These calculated values have been blurred a little, so none is exact.

Approximate HSE06 | Na as an interstitial at the interface of GaP on Si(001) (1.69×10¹⁴ per cm²) | ΔE (main interface site → interstitial site in Si interior) | 0.01 eV
The unrelaxed work of separation for crystalline Ti3MoC4 on amorphous HfO2, with 2 O/nm² at the interface (remark: a learned potential made the glass), according to approximate r2SCAN, is 2.62 J/m2.
For N_i diffusion in fcc Ir, the Em (3D) at the approximate r2SCAN level of theory is about 2.8 eV.
Applied to vacancy-mediated nitrogen diffusion on the arsenic sublattice in ordered zinc blende In0.5Ga0.5As (q = +1), approximate r2SCAN gives the highest saddle-point energy for solute jumps as 2.70 eV.
According to approximate HSE06, the Ec − ε(+/0) for a beryllium–phosphorus defect pair (BeSi–PSi) in 4H-SiC (remark: at or just beyond a band edge in HSE06) equals 3.34 eV.
Entry for an arsenic–gallium defect pair (AsGe–GaGe) in rutile GeO2 (P42/mnm): approximate HSE06 binding energy of the complex (Fermi energy at the valence band edge, > 0 is attractive) = 0.17 eV.
